Values estimated by a neural network for known or invented materials (not simulated directly)

When a dilute Ta solute in Ag [P63/mmc] is calculated with ML-DFT (r2SCAN), the enthalpy of solution from the pure element is 2.20 eV. When Y3ZnIn2 [P-3m1, trigonal] is calculated with ML-vdW-DF3-opt2, the enthalpy of formation is -0.52 eV per atom. When an Al3Sc(111)/rock salt-structured TaN(110) stack is calculated with ML-r²SCAN+rVV10 (remark: this method failed a lab check), the reversible work per unit area to separate the interface into two free surfaces is 3.21 J m-2. We ran ML-r²SCAN+rVV10 with HSE06 band edges on a Pt(001)/Si2N2O(110) stack and found that its n-type Schottky barrier height is 4.62 eV. When KNaBe2F6 [C2/c, monoclinic] is calculated with ML-DFT (r2SCAN) (remark: without LO-TO splitting), the highest Γ-point phonon frequency is 915 cm^-1. We ran ML-r²SCAN+U on BaSr2CoPdO6 [R3m, rhombohedral] and found that its bulk modulus K is 107 GPa. When a film of LiZnP(110) [F-43m] on Cu2ZnGeSe4(001) [I-42m] is calculated with ML-r²SCAN+rVV10 with HSE06 band edges, the valence band offset of LiZnP with respect to Cu2ZnGeSe4 is 0.23 eV. We ran ML-DFT (r2SCAN) on Co5In2As2 [R-3m, rhombohedral] and found that its bulk modulus K is 108 GPa.